This document contains no calculations or measurements, only machine-learned estimates of what each named method would give. Some random noise has been added.

For As on Ge's site next to H on Si's site in zinc-blende SiGe (F-43m, an ordered alloy), the binding energy (neutral pair from neutral constituents, positive if bound) expected from surrogate HSE06 hybrid DFT is 1.81 eV.
For an interstitial Zr atom next to an interstitial Cr atom in zinc-blende GeSi (F-43m, cubic, an ordered alloy), surrogate HSE06 hybrid DFT gives the binding energy Eb (> 0 is attractive) for neutral pair from neutral constituents as 1.1 eV.
Surrogate HSE06 hybrid DFT | a vacancy of Si next to O on Si's site in zinc-blende SiGe (F-43m, an ordered alloy) | binding energy (positive if they attract) (between neutral defects) | 2.1 eV
The E_bind (positive = bound) for neutral defects for interstitial Cr next to interstitial H in zinc-blende SiGe (F-43m, an ordered alloy), according to surrogate HSE06 hybrid DFT, is 1.2 eV.
